6H-SiC(000$\bar{1}$)–TaSi$_{2}$ interface
functional: ML-r2SCAN
interface energy: 2.62 J/m²

Ag6 Mg3 Nb1 Pd2 (space group #164)
functional: ML-r2SCAN
formation energy: -0.15 eV per atom

Ge channel with an a-Al$_{0.8}$Be$_{0.2}$O$_{1.4}$ dielectric
functional: ML-r2SCAN with hybrid band edges
remark: a learned potential made the glass; this method failed a lab check
electron barrier: 3.02 eV

B1 N1 (space group #216), Mg substituting for B
functional: ML-PBE0
remark: further charges may be stable
transition level above valence band (0/-1): 0.82 eV

Si$_{0.69}$B$_{0.31}$ glass (mass density 2.424 g cm⁻³)
functional: ML-r2SCAN+rVV10
remark: a learned potential made the glass
formation energy: 0.31 eV/atom

Ru1 S1 Te1 (space group #14)
functional: ML-r2SCAN+rVV10
shear modulus: 93 GPa

Ca3 O4 Zn1 (space group #123)
functional: ML-HSE06
estimated band gap: 4.12 eV

crystalline Al$_{3}$Ti gate on a-HfO$_{2}$
functional: ML-r2SCAN
remark: a learned potential made the glass; this method failed a lab check
effective work function: 3.58 eV

P$_{59}$Zr$_{41}$ glass
functional: ML-r2SCAN
remark: a learned potential made the glass
density: 5.08 g/cm³

Co1 Pd1 V1 (space group #107)
functional: ML-r2SCAN
bulk modulus: 175 GPa

O11 Rb2 Sb4 (space group #12)
functional: ML-HSE06
estimated band gap: 3.78 eV

Dy1 K2 O10 Sb3 (space group #33)
functional: ML-r2SCAN
bulk modulus: 119 GPa